formula	method	remark	work of separation [J/m²]
Al(111) on TiAl-ended Ti3AlN(111) (antiperovskite structure)	ML-r2SCAN+rVV10	this method failed a lab check	3.49
Hf (0001) on top of BaO-terminated cubic perovskite-type BaZrO₃ (001)	ML-r2SCAN+rVV10	this method failed a lab check	1.23
RuAl(110) on CaF2(110) (fluorite structure)	ML-r2SCAN+rVV10	this method failed a lab check	0.56
Ir (111) on top of N-terminated ε-Fe2N-type Ta₂N (1̄21̄1)	ML-r2SCAN+rVV10	this method failed a lab check	4.28
CuZn (110) on top of fluorite-type ThO₂ (110)	ML-r2SCAN+rVV10	this method failed a lab check	0.94
Os(0001) on SrMoO4(001) (scheelite structure)	ML-r2SCAN+rVV10	this method failed a lab check	0.97
Ag (111) on top of fluorite-type CeO₂ (111)	ML-r2SCAN+rVV10	this method failed a lab check	0.88
Y (0001) on top of orthorhombic perovskite-type SrHfO₃ (001)	ML-r2SCAN+rVV10	this method failed a lab check	1.87
In (101) on top of rutile-type SnO₂ (110)	ML-r2SCAN+rVV10	this method failed a lab check	1.33
RuAl (110) on top of ilmenite-type MgTiO₃ (101̄4)	ML-r2SCAN+rVV10	this method failed a lab check	1.26
CuZn (110) on top of olivine-type BeAl₂O₄ (101)	ML-r2SCAN+rVV10	this method failed a lab check	1.05
Pb (001) on top of In₂O₃ (0001) (corundum type)	ML-r2SCAN+rVV10	this method failed a lab check	0.96
Mg (0001) on top of fluorite-type CaF₂ (110)	ML-r2SCAN+rVV10	this method failed a lab check	0.44
Ru (0001) on top of Ti-terminated Mn5Si3-type Ti₅Si₃ (0001)	ML-r2SCAN+rVV10	this method failed a lab check	4.52
Ni (001) on top of MnP-type NiSi (210)	ML-r2SCAN+rVV10	this method failed a lab check	4.06
Sb (0001) on top of scheelite-type CaMoO₄ (001)	ML-r2SCAN+rVV10	this method failed a lab check	0.27
Sc (0001) on top of wurtzite-type ZnO (112̄0)	ML-r2SCAN+rVV10	this method failed a lab check	3.42
Cu (111) on top of delafossite-type PdCoO₂ (011̄2)	ML-r2SCAN+rVV10	this method failed a lab check	2.11
TiAl (101) on top of scheelite-type CaWO₄ (112)	ML-r2SCAN+rVV10	this method failed a lab check	1.27
TiN (001) on top of delafossite-type CuAlO₂ (011̄2)	ML-r2SCAN+rVV10	this method failed a lab check	1.09
Au (111) on top of scheelite-type CaWO₄ (001)	ML-r2SCAN+rVV10	this method failed a lab check	0.43
In (101) on top of baryte-type BaSO₄ (001)	ML-r2SCAN+rVV10	this method failed a lab check	0.31
AgMg (110) on top of andalusite-type Al₂SiO₅ (101)	ML-r2SCAN+rVV10	this method failed a lab check	0.89
Sc (0001) on top of TiO₂ (110) (brookite type)	ML-r2SCAN+rVV10	this method failed a lab check	3.39